A fitted model's guesses for known or invented materials:

crystal; theory; remark; work of separation [J/m2]
bilayer ZnTeO3(H2O); ML-r2SCAN+rVV10; this method failed a lab check; 0.382
HfTiS4 in bilayer form; ML-r2SCAN+rVV10; this method failed a lab check; 0.291
Nb4Co2NiSe12 in bilayer form; ML-r2SCAN+rVV10; this method failed a lab check; 0.348
bilayer YCI; ML-r2SCAN+rVV10; this method failed a lab check; 0.238
ZrTiSe4 in bilayer form; ML-r2SCAN+rVV10; this method failed a lab check; 0.310
ThTiSe4 in bilayer form; ML-r2SCAN+rVV10; this method failed a lab check; 0.299
TiNBr in bilayer form; ML-r2SCAN+rVV10; this method failed a lab check; 0.245
NiBr3 in bilayer form; ML-r2SCAN+rVV10; this method failed a lab check; 0.243